Within ML-r2SCAN, AsCsH4 (No. 63) is found to have a gap to the next-higher conduction band of 0.24 eV.
RbH3 (rubidium hydride) (No. 63) was studied in ML-r2SCAN, where its gap to the next-higher conduction band equals 0.23 eV.
Within ML-r2SCAN, Li3NpS4 (lithium neptunium sulfide) (No. 13) is found to have a gap to the next-higher conduction band of 0.04 eV.
Within ML-r2SCAN, Cs2LiAuH4 (cesium lithium gold hydride) (No. 70) is found to have a gap to the next-higher conduction band of 0.27 eV.
Within ML-r2SCAN+rVV10, InSbSe3 (No. 160) is found to have a gap to the next-higher conduction band of 1.11 eV.
Ba2CeThP4 (P2/m) was studied in ML-r2SCAN+rVV10, where its gap to the next-higher conduction band equals 0.01 eV.
Within ML-r2SCAN, K3V5O14 (Pnnm) is found to have a gap to the next-higher conduction band of 0.00 eV.
Within ML-r2SCAN+rVV10, Cl2H14N2O2PtSi6 (No. 7) is found to have a gap to the next-higher conduction band of 0.06 eV.
Within ML-r2SCAN+rVV10, Li3Ga4CuCl16 (Pna21) is found to have a gap to the next-higher conduction band of 0.39 eV.
Cs2ICl (P4/nmm) was studied in ML-r2SCAN+rVV10, where its gap to the next-higher conduction band equals 0.36 eV.
C4H8Br2N4 (P21/c) was studied in ML-r2SCAN+rVV10, where its gap to the next-higher conduction band equals 0.00 eV.
BiAl2HoO6 (bismuth aluminum holmium oxide) (No. 15) was studied in ML-r2SCAN, where its gap to the next-higher conduction band equals 0.38 eV.
SrSnS3 (strontium tin sulfide) (No. 15) was studied in ML-r2SCAN+rVV10, where its gap to the next-higher conduction band equals 0.27 eV.
Within ML-r2SCAN+rVV10, C10H6Br4Cl2CoN2 (P-4b2) is found to have a gap to the next-higher conduction band of 0.02 eV.
O12Rb2Si4U (No. 2) was studied in ML-r2SCAN, where its gap to the next-higher conduction band equals 0.05 eV.
BrF6HgP (No. 1) was studied in ML-r2SCAN+rVV10, where its gap to the next-higher conduction band equals 3.24 eV.
YCu7O12 (yttrium copper oxide) (No. 204) was studied in ML-r2SCAN, where its gap to the next-higher conduction band equals 0.00 eV.
Li2S3Si (No. 9) was studied in ML-r2SCAN+rVV10, where its gap to the next-higher conduction band equals 0.43 eV.
C16H11MnN4O3 (No. 164) was studied in ML-r2SCAN+rVV10, where its gap to the next-higher conduction band equals 0.02 eV.
Within ML-r2SCAN, Al2Ga2GeO8 (No. 123) is found to have a gap to the next-higher conduction band of 2.06 eV.
Hg2AuAlS4 (mercury gold aluminum sulfide) (No. 121) was studied in ML-r2SCAN, where its gap to the next-higher conduction band equals 2.70 eV.
Cd2F9GaP2Zn4 (No. 15) was studied in ML-r2SCAN, where its gap to the next-higher conduction band equals 1.09 eV.
AgInSeTe (No. 9) was studied in ML-r2SCAN+rVV10, where its gap to the next-higher conduction band equals 1.80 eV.
Ba2AuN (barium gold nitride) (No. 166) was studied in ML-r2SCAN+rVV10, where its gap to the next-higher conduction band equals 1.25 eV.